Output of a DFT surrogate.

CaV6O11 (space group P21/m)
functional: ML-r²SCAN+U
bulk modulus B0: 194 GPa

tetragonal Mg2Pt9Zn (space group P4/mmm)
functional: ML-r2SCAN
heat of formation: -0.5 eV atom⁻¹

monoclinic CaMn(CO3)2 (space group P21)
functional: ML-r²SCAN+U+rVV10
heat of formation: -2.2 eV atom⁻¹

Cs2AgVS4 (space group Fddd)
functional: ML-r²SCAN+rVV10
heat of formation: -1.2 eV atom⁻¹